Estimates only: a machine-learned model predicted what each named method would give, and no value below is a calculation or measurement. Some random noise has been added.

Question: For CuPd(110) in contact with α-cristobalite-type SiO2(111) across an interface containing Si at an areal density of 1.9 nm^-2 (remark: this method failed a lab check: a work of adhesion's change between two substrates), what is the relaxed work of separation (cost per unit area of detaching the film, with the impurity on the more favourable face) in ML-predicted r2SCAN+rVV10? Answer: 0.7 J/m².
The ML-predicted HSE06 prediction for the binding energy (cost of moving the two defects far apart, all species neutral) of F on the Si sublattice and Co substituting for Si on neighbouring sites in SiGe is 1.65 eV.
As for TiN(001) on B-ended MgB2(0001) (aluminium diboride structure) with B at 6.1 atoms per nm² between them (remark: not checked against measurements), the work of separation with ML-predicted r2SCAN comes out at 1.72 J/m².
Estimated neutral-state binding energy for the nearest-neighbour configuration of Pd substituting for Hf and Ta at a site normally held by Hf in monoclinic HfO2 (ML-predicted HSE06): 4.08 eV.
[ML-predicted r2SCAN] The work of separation for Ga(010) bonded to rock salt-type NaF(001) with 0.89 ML of S in between (remark: not checked against measurements) is 0.1 J/m2.
For one Cl atom in an interstitial position located at the Ge(001)/ZrSi2 boundary (remark: an idealized interface), the segregation energy (negative when the best interface site is more stable than a site inside the semiconductor) at the ML-predicted r2SCAN level of theory is about -3.0 eV.
With ML-predicted r2SCAN, the segregation energy (energy change on moving the dopant from inside the semiconductor to its most stable interface site) for interstitial vanadium at the TaC (rock salt)/Si(001) interface (remark: an idealized interface) is -2.6 eV.
ML-predicted HSE06 puts the defect-pair binding energy for the product of one Mn atom in an interstitial position falling into the V_O defect in orthorhombic Si2N2O (remark: all defects neutral) at 3.2 eV.
